Surrogate-model predictions

Within surrogate HSE06, the nearest-neighbour configuration of an empty Hf lattice site and a single Hf vacancy in m-HfO2 (remark: shallow levels aren't counted) is found to have a thermodynamic 0/-2 level above the valence band of 1.73 eV.

The first-neighbour pair formed by a single B atom replacing Ge and O on the Ge sublattice in diamond-cubic Ge was studied in ML-predicted HSE06 (remark: shallow levels aren't counted), where its 0/-1 charge-state transition energy above the VBM equals 0.59 eV.

Palladium substituting for silicon next to platinum substituting for silicon in zinc-blende SiGe (F-43m) (an ordered alloy) was studied in ML-estimated HSE06 (remark: shallow levels aren't counted), where its location of ε(-1/-2) above the valence band edge equals 0.76 eV.

The nearest-neighbour configuration of the Ag_Al substitutional defect and a single Si atom replacing O in theta-Al2O3 (C2/m) was studied in ML-HSE06 (remark: shallow levels aren't counted), where its (0/-2) level measured from the valence band maximum equals 4.05 eV.

The Se_N-V_Al pair in wurtzite AlN was studied in ML-estimated HSE06 (remark: shallow levels aren't counted), where its E(+1/0) − E_VBM equals 1.7 eV.

The Ta_Ti-C_i complex in anatase TiO2 (I41/amd) was studied in ML-HSE06 (remark: shallow levels aren't counted), where its thermodynamic charge transition level (+1/0) from the valence band equals 3.45 eV.

Ge on the Si site next to a Se atom occupying an O site in α-quartz SiO2 was studied in ML-estimated HSE06 (remark: shallow levels aren't counted), where its transition level above valence band (+2/+1) equals 0.52 eV.

The Be_i-Cr_i complex in wurtzite GaN was studied in estimated HSE06 (remark: shallow levels aren't counted), where its ε(+3/+2) above the valence band maximum equals 1.45 eV.